an ML model of a learned potential gives amorphous Si21Sb8Te53Se18 a mass density ρ_m of 4.5 g/cm³.
an ML model of the study of adsorption in HSE06 (starting from r2SCAN+rVV10's structures) predicts that ordered LiGa₀.₅Al₀.₅S₂ (100) (I4̄) has an E_ad of S using HSE06 of -0.2 eV.
ML-r2SCAN+rVV10 with HSE06 band edges predicts that the Co₂Si (001)/hexagonal GaN (101̄0) contact, coincidence cell 2 (remark: this method failed a lab check) has an electron injection barrier of 1.2 eV.
ML-r2SCAN with HSE06 band edges predicts that a LaPd₅/Si (111) Schottky junction, with Te segregation (remark: this method failed a lab check) has an electron injection barrier of 0.5 eV.
ML-r2SCAN on a learned potential's paths predicts that O migration by the vacancy mechanism in Ga2O3 (Ia-3) (charge: -2, path: the easiest) has a migration energy of 1.1 eV.
ML-r2SCAN+rVV10 with HSE06 band edges gives the Al (111)/scheelite-type CaMoO₄ (112) interface an electron injection barrier of 0.5 eV.
ML-r²SCAN predicts that FeCuZn₃ (210) (P2₁/m) has a vacuum work function of 4.5 eV.
ML-r²SCAN gives MoFeC (Fdd2) a plasma frequency of 2.4 eV.